Estimates, from a fitted model

# ML-estimated Debye θ [K]; ML-estimated formation enthalpy [eV/atom]
MnGePd$_{2}$, 220 -0.50
BaZnAsCl, 260 -1.52
Ag$_{0.9}$Cu$_{0.1}$ [No. 225], 230 0.02
InAu$_{2}$Sb$_{2}$, 160 -0.15
Ba$_{3}$CaPtO$_{6}$, 330 -2.52
Rb0.9K0.1LuSe2, 210 -1.92
YbCu$_{4}$Al, 300 -0.29
P$_{2}$Ni$_{3}$TePb$_{3}$O$_{14}$, 330 -1.69
BaFe2As1.98P0.02, 300 -0.63
CsTbSnS$_{4}$, 190 -1.47
Mo$_{5}$P$_{0.84}$B$_{2.16}$, 500 -0.42
Er$_{2}$Si$_{3}$Ir, 350 -0.95
Sc$_{4}$O$_{4}$Se$_{3}$ [No. 38], 360 -2.89
K$_{2}$ZrSn$_{3}$Hg$_{3}$Se$_{11}$, 150 -0.69
Ba$_{0.8075}$Li$_{0.0425}$Ir$_{4}$As$_{12}$, 300 -0.53
SrAs2, 240 -0.82
ScRh$_{2}$Sn, 340 -0.96
YSb$_{2}$Co$_{2}$, 300 -0.55
BaSn$_{4}$Ni$_{9}$, 280 -0.30
SrGeAs$_{2}$, 230 -0.64
Al$_{8}$ErTi$_{4}$, 530 -0.45
Ca2Pt3, 250 -0.87
Si2Ni5Ti3, 440 -0.66
NaSeF$_{5}$, 230 -2.12